Surrogate-model predictions

m-hafnium dioxide, (Ba_Hf–B_Hf) defect complex by ML-estimated HSE => complex binding energy ((B_Hf–Ba_Hf)⁰ from B_Hf⁰ + Ba_Hf⁰, positive means attraction) 2.32 eV
wurtzite AlN [P63mc], Mn on Al's site next to interstitial N by ML-predicted HSE => complex binding energy ((Mn_Al–N_i)⁰ from Mn_Al⁰ + N_i⁰, positive means attraction) 1.7 eV